orthorhombic H4N5F4 [Fmmm, no. 69] | ML-hybrid DFT (HSE06) | estimated bandgap: 4.88 eV
AuIn2(111)–monolayer InSe interface | ML-r²SCAN+rVV10 with HSE06 band edges (remark: this method failed a lab check) | n-SBH: 0.20 eV
orthorhombic Al2CuO4 [Imma, no. 74] | ML-r²SCAN+U (remark: without LO-TO splitting) | ω_max(Γ): 798 cm⁻¹
orthorhombic Ca9Si4Te3Pt3O32 [P212121, no. 19], temperature: 300 | ML-DFT (r2SCAN) | direction-averaged phonon thermal conductivity of the isotopically pure crystal at 300 K from the Boltzmann transport equation with r2SCAN: 1.69 W/mK
hexagonal Pt2Ge(11-21)/cubic BeSe(110) interface | ML-r²SCAN+rVV10 with HSE06 band edges (remark: this method failed a lab check) | n-SBH: 1.85 eV
cubic TePd2Se3S3 [Fd-3m, no. 227] | ML-r²SCAN+rVV10 | plasma frequency ωp: 1.67 eV
tetragonal Cu3SrGe [P4/nmm, no. 129] | ML-DFT (r2SCAN) | electron-phonon resistivity at 300 K: 24.5 μΩ-cm
orthorhombic Pt9Hf2Mg [Pnma, no. 62] | ML-DFT (r2SCAN) | plasma frequency ωp: 3.26 eV
triclinic AgIF5 (011) [P-1, no. 2], from the bulk band edges | ML-hybrid DFT (HSE06) | ionisation energy: 8.48 eV
tetragonal AuTi2ZrC [P4/mmm, no. 123], V_Zr⁰, Zr-rich | ML-DFT (r2SCAN) | formation energy: 3.95 eV
cubic Pt3Ru2Cu3Al4 [Fm-3m, no. 225] | ML-DFT (r2SCAN) | plasma frequency ωp: 4.15 eV
orthorhombic Hf8Cr8Ag7NaSe32 [Fmm2, no. 42] | ML-DFT (r2SCAN) | K0: 63 GPa
orthorhombic Sn4Ag13Cu4 [Cmcm, no. 63] | ML-DFT (r2SCAN) | electron-phonon resistivity at 300 K: 13.5 μΩ-cm
monoclinic Y2Ca2Li4SiI10 [C2/m, no. 12] | ML-r²SCAN+D4 | estimated bandgap: 1.05 eV
monoclinic Sn2Cs2Te5 [C2/c, no. 15], at 300 K | ML-r²SCAN+rVV10 | lattice contribution to thermal conductivity in the isotopically pure limit: 0.274 W/mK
double perovskite ScBa2SbO6 (110), from the bulk band edges | ML-DFT (r2SCAN) | ionisation energy: 6.52 eV